Surrogate-model predictions for possibly hypothetical materials.

We ran ML-r2SCAN+rVV10 on amorphous Ag19Ge6Te67Se8 (remark: a learned potential made the glass) and found that its formation energy is 0.06 eV/atom. We ran ML-r2SCAN+rVV10 on a film of rhombohedral NaYS2(10-11) on hexagonal GaN(11-20) (remark: this method failed a lab check) and found that its work of separation is 0.80 J/m². We ran ML-r²SCAN on Y4TiZn2Pt2Rh (space group Amm2) and found that its formation energy is -0.83 eV per atom. We ran ML-r2SCAN+rVV10 with HSE06 band edges on N on Se's site in ScPSe3Te (space group P-1) (in the growth that favours it most) (remark: further charges may be stable) and found that its formation energy with Fermi level in mid gap is 1.44 eV. When the N_Al defect in ordered Ga0.25Al0.75N (space group Pmn21, No. 31) is calculated with ML-HSE (remark: further charges may be stable), the transition level above valence band (+1/0) is 2.30 eV. We ran ML-r²SCAN on AlZn5Ni4Pt5 (space group Pm, No. 6) and found that its plasma frequency is 4.48 eV. When monolayer GeS on Rh(100) is calculated with ML-r2SCAN+rVV10, the unrelaxed work of separation is 3.80 J/m². We ran ML-HSE on Sr2TiRuO6 (space group Fm-3m, No. 225) and found that its estimated band gap is 0.09 eV. When Cs2B3ON3 (space group P321) is calculated with ML-HSE06, on the structure from r2SCAN, the electronic permittivity is 3.34. We ran ML-r²SCAN on the ordered Ba0.5Ca0.5SeO4(010) surface (space group Pmmn, No. 59) and found that its surface energy is 0.38 J/m². We ran ML-r2SCAN with HSE06 band edges on the Sc5Sn3/β-Ga2O3(100) interface (remark: this method failed a lab check) and found that its electron barrier is 0.05 eV. We ran ML-r2SCAN+rVV10 on the Al_In + In_Al antisite pair in ordered In0.2Al0.8Sb (space group R3m, No. 160) (charge: 0) and found that its energy to exchange two nearby atoms is -0.16 eV. When Lu3Au3Sb4 (space group R3m, No. 160) is calculated with ML-r²SCAN, the formation energy is -0.79 eV per atom. When Mg31TiC48 (space group Cm, No. 8) is calculated with ML-r²SCAN, the shear modulus is 69 GPa. We ran ML-r²SCAN on Li2ThPt2 (space group I4/mmm, No. 139) and found that its plasma frequency is 4.43 eV. When the TbVInBPd(100) surface (space group Amm2, No. 38) is calculated with ML-r²SCAN, the work function is 3.85 eV.